Properties predicted by machine learning for materials that may not exist (not calculations).

formula, symmetry, theory, result
Ba4Ge7Pd2Au6, "I-42d, #122", ML-r²SCAN, plasma frequency 3.46 eV
BaMg7Li5, Imm2, ML-r²SCAN, plasma frequency 3.84 eV
Ti2FeRhSb2, "R3m, #160", ML-r²SCAN, plasma frequency 1.68 eV
PrTc2Ge2, "I4/mmm, #139", ML-r²SCAN, plasma frequency 3.99 eV
Y2NiSn3, "Cm, #8", ML-r²SCAN, plasma frequency 2.87 eV
Ta2NbMo, "Fm-3m, #225", ML-r²SCAN, plasma frequency 8.21 eV
U2FeCo4Si2Ge3, "Pm-3m, #221", "ML-r2SCAN, from the Fermi surface", mean plasma frequency 2.35 eV
Th2NiB10, "Pbam, #55", ML-r²SCAN, plasma energy in r2SCAN 3.95 eV
Y4Mg7Si6, C2/m, ML-r²SCAN, plasma frequency 2.34 eV
Ca22Ta6Co9Re, "P-1, #2", ML-r²SCAN, plasma frequency 1.38 eV
La4Rh2Au5, "P2/m, #10", ML-r²SCAN, plasma frequency 3.11 eV
ScPd9In2, "P-3m1, #164", ML-r²SCAN, plasma frequency 3.80 eV
Ta2CuAl3, R-3m, ML-r²SCAN, plasma frequency 2.72 eV
TaMnNi2S8, "Imma, #74", ML-r²SCAN, plasma frequency 1.52 eV
Hg4TeSe2S, "I-42m, #121", ML-r2SCAN+rVV10, plasma frequency 0.51 eV
LaYSc2Zn2Au2, "F-43m, #216", ML-r²SCAN, plasma frequency 3.55 eV
NiSiSb, "P21/c, #14", ML-r²SCAN, plasma frequency 1.81 eV
ScRu2Ga2, "P4/mbm, #127", ML-r²SCAN, plasma frequency 3.37 eV
Sc4Ni2CuZn, "Im-3m, #229", ML-r²SCAN, plasma frequency 4.99 eV
Zn5Ga12Fe5IrRu, "P3m1, #156", ML-r²SCAN, plasma frequency 2.41 eV
Y10Ir17, "Immm, #71", ML-r²SCAN, plasma frequency 2.25 eV
Ca2NiAg2, "P63cm, #185", ML-r²SCAN, plasma frequency 3.57 eV
Mn3Ru4Al, "Pmmm, #47", ML-r²SCAN, plasma frequency 4.03 eV
Sc2Ru3Ag4, P-3m1, ML-r²SCAN, plasma frequency 3.50 eV
Ta2Nb5Ir, I4/mmm, ML-r²SCAN, plasma frequency 5.86 eV
La5Zn2Al, "I4/mcm, #140", ML-r²SCAN, plasma frequency 2.12 eV
Nd2CuGa3, "Imm2, #44", ML-r²SCAN, plasma frequency 3.47 eV
HfZrRh6, P4/mmm, ML-r²SCAN, plasma frequency 5.71 eV
Ac3CeNb8C12N4, "P-3m1, #164", ML-r²SCAN, plasma frequency 2.49 eV
La2V5Sb3, Amm2, ML-r2SCAN+rVV10, plasma frequency 1.46 eV
TaMnNi6, "P4/mmm, #123", ML-r²SCAN, plasma frequency 2.78 eV
La3Mn2Al4Au9, "P-3m1, #164", "ML-r2SCAN, from the Fermi surface", mean plasma frequency 3.58 eV